Predictions of a model fitted to DFT for known or invented materials (not calculations):

When Sr3TeO6 (strontium orthotellurate) [Cmce] is calculated with ML-r2SCAN, the electron effective mass m* is 0.51 m₀.
When K2PdHfO4 [Amm2] is calculated with ML-r2SCAN, the predicted E_gap is 1.43 eV.
When a-Ta55Bi45 (at.%) is calculated with ML-r2SCAN (remark: a learned potential made the glass), the energy of formation ΔEf is 0.26 eV atom⁻¹.
When AgGeP14 [Pnma] is calculated with ML-HSE06, the predicted E_gap is 0.09 eV.
When glassy Y45Ti37S18 (at.%) is calculated with ML-r2SCAN (remark: a learned potential made the glass), the εs is 16.8.
When crystalline RhW on amorphous ZrO2 is calculated with ML-r2SCAN (remark: a learned potential made the glass; this method failed a lab check), the effective gate work function φm,eff is 4.23 eV.
When glassy Ta2O5–SiO2–TiO2 (27.4 mol% Ta2O5, 39.5 mol% SiO2, 33.1 mol% TiO2) is calculated with ML-HSE06 (remark: a learned potential made the glass), the predicted energy gap including band tails is 4.51 eV.
We ran ML-r2SCAN on LiBa3O4 [P-1] and found that its formation enthalpy is -2.42 eV atom⁻¹.
When the In4Se3(010) [Pnnm]/MoSe2(0001) [P63/mmc] heterointerface is calculated with ML-r2SCAN+rVV10 with HSE06 band edges, the valence-band offset (In4Se3 minus MoSe2) is 0.59 eV.
When a fluorine-site vacancy (V_F) in Ba(BF4)(PF6) [P-62m] is calculated with ML-r2SCAN with HSE06 band edges (remark: further charges may be stable), the ε(0/−) − Ev is 7.22 eV.
We ran ML-HSE06 on the (010) surface of BiGaO3 [Pnma] (from the bulk band edges) and found that its VBM depth below vacuum is 5.55 eV.
We ran ML-r2SCAN+rVV10 on monolayer GaS on Sn(100) and found that its unrelaxed interfacial cleavage energy is 0.30 J/m2.
When the (100) facet of TiIr7O16 [Immm] is calculated with ML-RPBE, the nitrogen adsorption energy calculated with the RPBE functional is 0.78 eV.
When the a-La2O3/SiGe interface is calculated with ML-r2SCAN with hybrid band edges (remark: a learned potential made the glass; this method failed a lab check), the electron barrier height is 2.15 eV.
When MgHfF6 [Fm-3m] is calculated with ML-r2SCAN, the hole mass is 4.1 m₀.
We ran ML-r2SCAN on a neutral iridium-site vacancy (V_Ir) in CrIn2Te3Ir3O18 [Cm] (Ir-rich) and found that its E_form is 3.33 eV.
We ran ML-r2SCAN on the (010) surface of Ti2O3F2 [C2] (from the bulk band edges) and found that its VBM depth below vacuum is 8.53 eV.
When monolayer phosphorene on As(01-12) is calculated with ML-r2SCAN+rVV10 with HSE06 band edges (remark: this method failed a lab check), the n-type Schottky barrier height is 0.61 eV.
When a TaC(100) contact to arsenene monolayer is calculated with ML-r2SCAN+rVV10, the unrelaxed interfacial cleavage energy is 0.93 J/m2.
We ran ML-r2SCAN on the (001) facet of GdAu [Pbcm] and found that its work function φ is 3.21 eV.
We ran ML-r2SCAN on KBa3Si5B7O24 [P6322] (temperature: 300) and found that its lattice contribution to the thermal conductivity at room temperature (directional average, single isotope per element, r2SCAN + BTE) is 2.21 W m⁻¹ K⁻¹.
When substitutional aluminum on the tin site (Al_Sn) in TiSn2O4 [P42/mbc] (in the growth that favours it most) is calculated with ML-r2SCAN with HSE06 band edges (remark: further charges may be stable), the formation energy with the Fermi level at midgap is 1.49 eV.
We ran ML-HSE06 on NdTaO4 (neodymium tantalate) [I41/a] and found that its high-frequency relative permittivity is 3.90.
We ran ML-r2SCAN on the (21-30) facet of Sr2Cu6P3 [P-62m] and found that its work function φ is 3.43 eV.